# Learned estimates of DFT results for possibly hypothetical materials (not simulated directly)

Crystal; Space group; Functional; Remark; Result
AuZn₅; Cmmm, no. 65; ML-DFT (r2SCAN); -; E_form -0.06 eV per atom
HgRb₂S₄Sn (110) surface; I4̄2m, no. 121; ML-DFT (r2SCAN); -; valence band maximum below the vacuum level 3.76 eV
Mg₈As₄Se₈₈ glass; -; ML-r2SCAN+rVV10; a learned potential made the glass; ρ 4.18 g/cm³
Sr24Ca7PdO32; P1; ML-DFT (r2SCAN); without LO-TO splitting; ω_max(Γ) 480 1/cm